| crystal | method | remark | barrier height Φ_Bn [eV] |
|---|---|---|---|
| Pbcn Mo₂C(010) deposited on Pnma Ca₃AsN(001), fit 2 | ML-r2SCAN+rVV10 with HSE06 band edges | this method failed a lab check | 0.81 |
| Fm3̄m Pd(111) deposited on R3̄m RbTmO₂(0001) | ML-r2SCAN+rVV10 with HSE06 band edges | this method failed a lab check; 4f levels left out | 4.41 |